These calculated values have been blurred a little, so none is exact.

Applied to the V(Si)-Liᵢ associate in diamond cubic silicon (Fd3̄m) (remark: the atom fills the vacancy), approximate HSE06 gives the (2-/-) charge transition level below the CBM as about 0.2 eV.
Here the (+/2+) charge transition level below the CBM for Mg on Al's site next to Y on Al's site in alpha-Al2O3 (R-3c) is given by approximate HSE06 as about 8.03 eV.
For the Si(La)-V(O) associate in hexagonal lanthana, the approximate HSE06 (-/+) charge transition level below the CBM is 0.5 eV.
The approximate HSE06 prediction for the (2-/0) charge transition level below the CBM of Ba on Hf's site next to Ca on Hf's site in monoclinic HfO2 (P21/c) (remark: the host may rearrange around Ba_Hf–Ca_Hf(0); the host may rearrange around Ba_Hf–Ca_Hf(-2)) is 4.05 eV.
Here the (0/+) charge transition level below the CBM for Mg on Al's site next to Mg on Al's site in rhombohedral LaAlO3 (R-3c) (remark: the host may rearrange around Mg_Al–Mg_Al(+1); the host may rearrange around Mg_Al–Mg_Al(0)) is given by approximate HSE06 as 5.1 eV.
We consider the B(Ga)-N(As) associate in zinc-blende gallium(III) arsenide (F4̄3m) (remark: B_Ga–N_As(-2) has rearranged away from the named sites), for which the approximate HSE06 (2-/0) charge transition level below the CBM is 0.1 eV.
Within the approximate HSE06 approximation, the (2-/-) charge transition level below the CBM for the Si(Hf)-Y(Hf) associate in hafnon (hafnium orthosilicate) takes the value 1.5 eV.
